# Machine-learning estimates for materials that may not exist

- hexagonal Zr(10-11) deposited on hexagonal Tb(10-10): ML-r²SCAN+rVV10 work function of Zr minus that of Tb 0.43 eV
- monoclinic CuAl(10-1) deposited on fcc Au(100): ML-r²SCAN+rVV10 work function of CuAl minus that of Au -0.78 eV
- P42/mnm Ti2N(210) on Fm-3m Pd(111), fit 2: ML-r²SCAN+rVV10 work function of Ti₂N minus that of Pd -1.40 eV
- cubic LaS(100) deposited on C15 YNi₂(100): ML-r²SCAN+rVV10 work function of LaS minus that of YNi₂ -1.93 eV